Surrogate-model predictions

{"compound": "rhombohedral LiTaO3(11-20) on top of hexagonal Si3N4(11-20)", "method": "surrogate r2SCAN+rVV10", "work of separation [J/m^2]": 2.17}
{"compound": "cubic SiGe(110) on top of tetragonal Ga2Te5(101)", "method": "surrogate r2SCAN+rVV10", "work of separation [J/m^2]": 1.39}
{"compound": "Ga(010) on CaF2(110) (fluorite structure)", "method": "surrogate r2SCAN+rVV10", "remark": "this method failed a lab check: a work of adhesion's change between two substrates", "work of separation [J/m^2]": 0.38}
{"compound": "cubic MgAg(111) on top of cubic ThN(111)", "method": "surrogate r2SCAN+rVV10", "work of separation [J/m^2]": 2.16}
{"compound": "hexagonal Be(0001) on top of body-centered cubic K(110)", "method": "surrogate r2SCAN+rVV10", "work of separation [J/m^2]": 1.16}
{"compound": "rhombohedral Cs2O(10-14) on top of hexagonal SrP(10-10)", "method": "surrogate r2SCAN+rVV10", "work of separation [J/m^2]": 1.18}
{"compound": "anti-ThCr2Si2-type Gd2BiO2(101) on top of trigonal BaMg2P2(0001)", "method": "surrogate r2SCAN+rVV10", "remark": "this method failed a lab check: work of separation", "work of separation [J/m^2]": 1.04}
{"compound": "D8m W5Si3(100) on top of tetragonal ZrH2(112)", "method": "surrogate r2SCAN+rVV10", "work of separation [J/m^2]": 2.37}